Machine-learning estimates for materials that may not exist.

Compound; Symmetry; System; Theory; Remark; Result
BaPoO3; R3c; -; ML-DFT-r2SCAN; -; r2SCAN electronic dielectric constant 5.39
cubic Ar(100) grown on cubic Lu₂O₃(110); -; -; ML-r2SCAN+rVV10; this method failed a lab check; separation work 0.18 J/m2
interface between NbNi and ZrO₂; -; -; ML-DFT-r2SCAN; a learned potential made the glass; work of separation with slabs frozen at the interface geometry 3.05 J/m2
AgB₅S₈; No. 216; Li_Ag, at the defect's most favorable μ limit; ML-r2SCAN with HSE06 band edges; further charges may be stable; ΔHf (EF = E_VBM + Eg/2) -0.18 eV